Estimated by a model fitted to DFT

## quartz-type GeO2, Si replacing a Ge atom beside Fe substituting for Ge
ML-predicted HSE06 results
remark: shallow levels aren't counted
E(+1/0) − E_VBM: 1.15 eV